Predictions of a model fitted to DFT for real and hypothetical materials.

A dilute Sc solute in Pd was studied in ML-r²SCAN, where its solution enthalpy referenced to the pure solute element equals -3.7 eV.